# Neural-network predictions for real and hypothetical materials (not simulated directly)

With ML-r2SCAN+rVV10 with HSE06 band edges, we obtain for the Nb2Se(001) (C2/m)/titanium(IV) nitride (101) (Pnma) interface (remark: this method failed a lab check) an electron barrier of 0.24 eV.
Calculations on Fm-3m Co2MnSi(211) on P-3m1 BaMg2P2(0001) with ML-r2SCAN+rVV10 with HSE06 band edges (remark: this method failed a lab check) yield an electron barrier of 0.19 eV.
With ML-r2SCAN+rVV10 with HSE06 band edges, we obtain for the Nb3Te(111) (Pm-3n)/cesium lead fluoride (110) (Pm-3m) interface (remark: this method failed a lab check) an electron barrier of 1.30 eV.
With ML-r2SCAN+rVV10 with HSE06 band edges, we obtain for the TiRu(100) (Pm-3m)/boron(01-12) (R-3m) interface, fit 2 (remark: this method failed a lab check) an electron barrier of 1.28 eV.
Calculations on P-3m1 Ag2F(10-10) on Fm-3m LiH(100) with ML-r2SCAN+rVV10 with HSE06 band edges (remark: this method failed a lab check) yield an electron barrier of 2.75 eV.
Calculations on the Co2MnSi(110) (Fm-3m)/strontium titanate (100) (Pm-3m) interface with ML-r2SCAN+rVV10 with HSE06 band edges (remark: this method failed a lab check) yield an electron barrier of 0.45 eV.
Calculations on the Cu3Al(021) (Pmmn)/RbLaS2(0001) (R-3m) interface with ML-r2SCAN+rVV10 with HSE06 band edges (remark: this method failed a lab check) yield an electron barrier of 3.10 eV.
With ML-r2SCAN+rVV10 with HSE06 band edges, we obtain for Cmcm ZrSi2(010) on P-3m1 MgO2H2(0001) (remark: this method failed a lab check) an electron barrier of 1.33 eV.
With ML-r2SCAN+rVV10 with HSE06 band edges, we obtain for the praseodymium dihydride (111) (Fm-3m)/CuBSe2(101) (I-42d) interface (remark: this method failed a lab check; 4f levels left out) an electron barrier of 1.13 eV.
With ML-r2SCAN+rVV10 with HSE06 band edges, we obtain for the tantalum carbide (100) (Fm-3m)/zinc gallate (110) (Fd-3m) interface (remark: this method failed a lab check) an electron barrier of 0.65 eV.
With ML-r2SCAN+rVV10 with HSE06 band edges, we obtain for I41md TaP(001) on I4mm BaSrTi2O6(100) [perovskite (110)] (remark: this method failed a lab check) an electron barrier of 0.12 eV.
Calculations on the iron platinum (101) (P4/mmm)/LaAsTe(001) (Pnma) interface with ML-r2SCAN+rVV10 with HSE06 band edges (remark: this method failed a lab check) yield an electron barrier of 0.02 eV.
Calculations on the lanthanum dihydride (110) (Fm-3m)/zirconia(100) (P42/nmc) interface with ML-r2SCAN+rVV10 with HSE06 band edges (remark: this method failed a lab check) yield an electron barrier of 1.08 eV.
With ML-r2SCAN+rVV10 with HSE06 band edges, we obtain for Fm-3m AcH2(110) on I41/amd TbVO4(100) (remark: this method failed a lab check; 4f levels left out) an electron barrier of 0.29 eV.
Calculations on the titanium(III) oxide (01-12) (R-3c)/sodium bismuthate (0001) (R-3) interface with ML-r2SCAN+rVV10 with HSE06 band edges (remark: this method failed a lab check) yield an electron barrier of -0.69 eV.
With ML-r2SCAN+rVV10 with HSE06 band edges, we obtain for the tantalum diboride (10-12) (P6/mmm)/AlGaAs2(001) (P-4m2) [zincblende (100)] interface (remark: this method failed a lab check) an electron barrier of 0.92 eV.